- Sc4GaAs in P4/mcc: ML-r²SCAN universal anisotropy factor A_U 0.60
- Sr3LaSb6Pd8Rh2 in P1: ML-r²SCAN universal anisotropy factor A_U 0.43
- Hg3Co2TaO9 in C2: ML-r2SCAN+U universal anisotropy factor A_U 0.85
- Zr2Rh6H in Fm-3m: ML-r²SCAN universal anisotropy factor A_U 0.187
- LaScZnAl in F-43m: ML-r²SCAN universal anisotropy factor A_U 1.44
- La2YCoGe in P4/mmm: ML-r²SCAN universal anisotropy factor A_U 0.30
- Cr2CN in Pca21: ML-r²SCAN universal anisotropy factor A_U 0.083
- VMgZn2 in P4/mmm: ML-r²SCAN universal anisotropy factor A_U 1.48
- Sr4Ca4Mg9Rh12 in P4/mmm: ML-r²SCAN universal anisotropy factor A_U 0.39
- EuAgSn in P6_3/mmc: ML-r2SCAN+rVV10 universal anisotropy factor A_U 0.82
- Cu6Ni4Ag3Ru6Rh8 in Imm2: ML-r²SCAN universal anisotropy factor A_U 0.54
- Cs3BP2 in P2_1/c: ML-r²SCAN universal anisotropy factor A_U 0.65
- Co6PbSn in P4/mmm: ML-r²SCAN universal anisotropy factor A_U 1.74
- Mg2Pt2Sn in C2/c: ML-r²SCAN universal anisotropy factor A_U 1.13
- Ag2ZnCl4 in P-1: ML-r²SCAN universal anisotropy factor A_U 1.43
- Cs2PtF6 in P-3m1: ML-r²SCAN universal anisotropy factor A_U 0.239